amorphous Mg₁₆S₅₃Te₃₁ by ML-r2SCAN+rVV10 (remark: a learned potential made the glass) → density 3.79 g/cm^3
Sc₅AgTe₃Se₇ [R3̄] by ML-r2SCAN+rVV10 → predicted energy band gap 0.56 eV
Hf₄Zr₂Te₉Se₉ [Cc] by ML-HSE06+D3 → formation energy per atom -1.01 eV per atom
La₁₈Zn₂Cr₄Au₃ [P4/mmm] by ML-r2SCAN → intraband plasma frequency 1.97 eV
KYCdSe₃ [Cmcm] by ML-r2SCAN+rVV10 → formation energy per atom -1.57 eV per atom
SrZnS₂ [Pnma] by ML-r2SCAN, without spin-orbit coupling, over all directions → average electron effective mass 0.41 m0
Cu₁₅Ge₄(111) surface [I4̄3d] by ML-r2SCAN → E_ads of CO (r2SCAN) -1.06 eV
Ga₀.₃₇₅In₀.₆₂₅As/Ga₀.₂₅In₀.₇₅P heterostructure (substrate: Zn₀.₆₈₇₅Cd₀.₃₁₂₅Se(110)) by ML-HSE06+SOC (remark: this method failed a lab check) → valence band lineup (In₀.₆₂₅Ga₀.₃₇₅As measured from In₀.₇₅Ga₀.₂₅P) 0.57 eV
Pt₂InSb(120) surface [Pmn2₁] by ML-r2SCAN → work function 4.61 eV
amorphous Ge₁₅P₁₄Te₆₄S₇ by ML-r2SCAN with HSE06's shift (remark: a learned potential made the glass; this method failed a lab check) → predicted E_Tauc 0.61 eV
ThMo2O8 [R-3m] by ML-r2SCAN → effective hole mass 6.1 m0
amorphous Ge₂₅S₇₅ by ML-r2SCAN+D3 (remark: a learned potential made the glass) → energy of formation -0.19 eV per atom
Ca₆Zn₅Ge [Cmmm] by ML-r2SCAN → predicted energy band gap 0.00 eV
Na3CePu2S6 [C2/m] by ML-r2SCAN+rVV10 → average electron effective mass 17.1 m0
TaGe [P2₁3] by ML-r2SCAN (remark: without LO-TO splitting) → highest optical phonon frequency at Γ 265 1/cm
amorphous 49.7HfO₂–26.1TiO₂–12.4Y₂O₃–11.8Al₂O₃ (mol%) by ML-r2SCAN+rVV10 (remark: a learned potential made the glass) → tensile modulus 137 GPa
Ru₃Zr gate electrode on a-SiO₂ by ML-r2SCAN (remark: a learned potential made the glass; this method failed a lab check) → effective work function 4.07 eV
amorphous As₂₅Ge₂₇Si₉Te₂₅Se₁₄ by ML-r2SCAN+D3 (remark: a learned potential made the glass) → predicted E_g (without band tails) 1.19 eV
Sr₂RhSnO₆ [P2₁/c] by ML-r2SCAN → rigidity modulus 71 GPa
In₀.₅₆₂₅Al₀.₂₅Ga₀.₁₈₇₅As/In₀.₅₆₂₅Al₀.₄₃₇₅As₀.₉₃₇₅P₀.₀₆₂₅ heterostructure (substrate: Al₀.₁₈₇₅Ga₀.₈₁₂₅Sb(001)) by ML-HSE06+SOC (remark: this method failed a lab check) → conduction band lineup (In₀.₅₆₂₅Al₀.₄₃₇₅As₀.₉₃₇₅P₀.₀₆₂₅ measured from In₀.₅₆₂₅Al₀.₂₅Ga₀.₁₈₇₅As) 0.25 eV
La₂PtSb₂ [P6₃/mmc] by ML-r2SCAN+rVV10 → B_0 77 GPa
amorphous 67.4TiO₂–12.4Bi₂O₃–20.2PbO (mol%) by ML-r2SCAN+rVV10 (remark: a learned potential made the glass) → density 6.14 g/cm^3
ErNi₂ScO₅(100) surface [Cmc2₁] by ML-r2SCAN+U+rVV10 → surface formation energy 1.73 J m⁻²
crystalline Pt₃Ni gate electrode on a-ZrO₂, with 4.5 O/nm² at the interface by ML-r2SCAN (remark: a learned potential made the glass) → work of separation W_sep without relaxation 2.05 J m⁻²